Output of a DFT surrogate for real and hypothetical materials:

NaSb$_2$Al$_3$Hf$_2$O$_{12}$ (Pmn2$_1$); ML-DFT-r2SCAN; shear modulus 80 GPa
Ir-Pt-Pb compound IrPt$_6$Pb (P6$_3$/mmc); ML-DFT-r2SCAN; shear modulus 44.0 GPa
Er-Hf-Sn compound ErHf$_2$Sn (Cmcm); ML-DFT-r2SCAN; shear modulus 51 GPa
ScHf4N5 (I4/m); ML-DFT-r2SCAN; shear modulus 179 GPa